Machine-learning estimates for possibly hypothetical materials.

Y2CaTe4 (Cmc2_1)
functional: ML-hybrid DFT (HSE06)
estimated band gap: 1.21 eV

BiRuSc2N (P4/mmm)
functional: ML-hybrid DFT (HSE06)
estimated band gap: 0.00 eV

CaCrFe3Br2O6 (Pmm2)
functional: ML-hybrid DFT (HSE06)
estimated band gap: 2.59 eV

GaCoSr2N (P4/mmm)
functional: ML-hybrid DFT (HSE06)
estimated band gap: 0.00 eV

Mg2PbS3 (P-3m1)
functional: ML-DD-RSH-CAM with spin-orbit coupling
estimated band gap: 1.68 eV

Ti2MgSrO6 (C2/c)
functional: ML-hybrid DFT (HSE06)
estimated band gap: 5.59 eV

LiSrInF6 (P312)
functional: ML-G0W0 with spin-orbit coupling
estimated band gap: 10.36 eV

ScCuAg2Se4 (P-42m)
functional: ML-hybrid DFT (HSE06)
estimated band gap: 0.00 eV

Be5PoTe4 (P-62c)
functional: ML-HSE06 with spin-orbit coupling
estimated band gap: 1.92 eV

Ba2Hf2O2F10 (C2/m)
functional: ML-hybrid DFT (HSE06)
estimated band gap: 6.12 eV

YBeON (Pca2_1)
functional: ML-HSE06 with spin-orbit coupling
estimated band gap: 3.58 eV

C4H6N6O (Cc)
functional: ML-DD-RSH-CAM with spin-orbit coupling
estimated band gap: 7.17 eV